# Surrogate-model predictions for known or invented materials (not first-principles results)

According to ML-r2SCAN meta-GGA, a (401)-oriented surface of VNa$_3$OS$_3$ (space group Cmc2$_1$) (from the bulk band edges) has an ionization energy of 5.62 eV. At the ML-HSE06 hybrid DFT level, a (10$\bar{2}$)-oriented surface of GaCaF$_5$ (space group C2/c) (from the bulk band edges) shows an ionization energy of 10.45 eV. According to ML-HSE06 hybrid DFT, a (20$\bar{1}$)-oriented surface of Si$_3$As$_2$P (space group C2/m) (from the bulk band edges) has an ionization energy of 5.27 eV. At the ML-r2SCAN meta-GGA level, a (20$\bar{1}$)-oriented surface of GeTaO$_4$ (space group Cc) (from the bulk band edges) shows an ionization energy of 7.15 eV. According to ML-r²SCAN+rVV10, a (100)-oriented surface of RhScSrS$_4$ (space group P2$_1$/m) (from the bulk band edges) has an ionization energy of 4.33 eV. At the ML-HSE06 hybrid DFT level, a (100)-oriented surface of ZnMgLi$_5$As$_3$ (space group Cm) (from the bulk band edges) shows an ionization energy of 3.68 eV. According to ML-r²SCAN+rVV10, a (0001)-oriented surface of Ba$_3$Sb$_2$Te$_2$S$_4$ (space group R$\bar{3}$m) (from the bulk band edges) has an ionization energy of 5.31 eV. According to ML-r2SCAN meta-GGA, a (10$\bar{1}$)-oriented surface of NbAg$_3$O$_4$ (space group P2/c) (from the bulk band edges) has an ionization energy of 5.56 eV. At the ML-r2SCAN meta-GGA level, the (110) surface of Cd2Nb2O7 (space group Ima2) (from the bulk band edges) shows an ionization energy of 6.87 eV. According to ML-r²SCAN+U, a (110)-oriented surface of CrO$_2$ (space group I4/m) (from the bulk band edges) has an ionization energy of 6.76 eV. At the ML-r2SCAN meta-GGA level, the (20-1) surface of TbMoO4Cl (space group C2/m) (from the bulk band edges) (remark: 4f levels left out) shows an ionization energy of 8.48 eV. At the ML-r2SCAN meta-GGA level, a (011)-oriented surface of K$_4$P$_2$Se$_6$·4H$_2$O (space group P2$_1$/c) (from the bulk band edges) shows an ionization energy of 4.41 eV.